Surrogate-model predictions

Calculations on MgS(100) (Fm-3m) grown on Ba3GeO(010) (Pnma) with estimated r2SCAN+rVV10 yield a W_sep of 0.77 J/m^2. Calculations on Fd-3m HfW2(111) on P63/m PrBr3(10-10) with estimated r2SCAN+rVV10 (remark: this method failed a lab check: work of separation) yield a W_sep of 0.98 J/m^2. Calculations on In(001) (I4/mmm) grown on YbIn(110) (Pm-3m) with estimated r2SCAN+rVV10 yield a W_sep of 1.4 J/m^2. With estimated r2SCAN+rVV10, we obtain for LaRh2(111) (Fd-3m) grown on Ti8C5(0001) (R-3m) a W_sep of 3.22 J/m^2. With estimated r2SCAN+rVV10, we obtain for Co2MnSn(100) (Fm-3m) grown on W(110) (Im-3m) a W_sep of 5.25 J/m^2. Calculations on Ta(100) (Im-3m) grown on SrZrO3(001) (Pnma) with estimated r2SCAN+rVV10 (remark: this method failed a lab check: work of separation) yield a W_sep of 2.42 J/m^2. Calculations on TaNi2(112) (I4/mmm) grown on TiTe2(0001) (P-3m1) with estimated r2SCAN+rVV10 yield a W_sep of 1.73 J/m^2. With estimated r2SCAN+rVV10, we obtain for IrAs3(100) (Im-3) grown on InAs(100) (F-43m) a W_sep of 1.72 J/m^2. Calculations on Ru5Si3(100) (Pbam) grown on PrH2(111) (Fm-3m) with estimated r2SCAN+rVV10 yield a W_sep of 3.04 J/m^2. Calculations on PtGe(101) (Pnma) grown on W2C(101) (Pbcn) with estimated r2SCAN+rVV10 yield a W_sep of 3.65 J/m^2. Calculations on a film of CuZn(110) on corundum-type Al2O3(0001) with estimated r2SCAN+rVV10 (remark: this method failed a lab check: a work of adhesion's change between two substrates) yield a W_sep of 1.16 J/m^2. With estimated r2SCAN+rVV10, we obtain for NiS(02-21) (R3m) grown on AgInO2(01-12) (R-3m) (remark: this method failed a lab check: work of separation) a W_sep of 0.95 J/m^2.